Calculated results with some random noise added

* 2H-WSe<sub>2</sub> [P6<sub>3</sub>/mmc], (N<sub>Se</sub> + v<sub>W</sub>) complex: approximate HSE (remark: N_Se–v_W(0) is lower with its parts further apart) (0/-1) defect level above the top of the valence band 0.11 eV
* β-Si<sub>3</sub>N<sub>4</sub> [P6<sub>3</sub>/m], (v<sub>N</sub> + v<sub>Si</sub>) complex: approximate HSE (+2/+1) defect level above the top of the valence band 0.41 eV
* wurtzite AlN [P6<sub>3</sub>mc], (Si<sub>Al</sub> + N<sub>i</sub>) complex: approximate HSE (+2/+1) defect level above the top of the valence band 1.31 eV
* 3C-SiC, (Al<sub>Si</sub> + B<sub>C</sub>) complex: approximate HSE (remark: at or just beyond a band edge in HSE06) (+1/0) defect level above the top of the valence band -0.34 eV
* sapphire (Al<sub>2</sub>O<sub>3</sub>), (F<sub>O</sub> + Hf<sub>Al</sub>) complex: approximate HSE (+2/+1) defect level above the top of the valence band 6.14 eV
* monoclinic HfO2 [P21/c], C on O's site next to F on O's site: approximate HSE (remark: C_O–F_O(+7) has rearranged away from the named sites; C_O–F_O(+7) may not be converged; C_O–F_O(+5) may not be converged) (+7/+5) defect level above the top of the valence band 1.29 eV
* monoclinic Ga<sub>2</sub>O<sub>3</sub>, Mo<sub>Ga</sub> center: approximate HSE (+1/0) defect level above the top of the valence band 2.97 eV
* zinc-blende SiGe [F-43m], vacancy of Si next to interstitial H, an ordered alloy: approximate HSE (-1/-2) defect level above the top of the valence band 0.64 eV
* baddeleyite (ZrO<sub>2</sub>), H<sub>i</sub> center: approximate HSE (+1/-1) defect level above the top of the valence band 3.14 eV
* InGaZnO4 [P2/m], Ga on Zn's site next to a vacancy of Zn, an ordered alloy: approximate HSE (remark: the host may rearrange around Ga_Zn–v_Zn(+2); a lower state of Ga_Zn–v_Zn(+2) may be missing) (+2/-1) defect level above the top of the valence band 0.91 eV
* wurtzite GaN, (Ge<sub>Ga</sub> + v<sub>N</sub>) complex: approximate HSE (+2/+1) defect level above the top of the valence band 1.97 eV
* hexagonal BN, (Si<sub>B</sub> + H<sub>i</sub>) complex: approximate HSE (+2/0) defect level above the top of the valence band 1.69 eV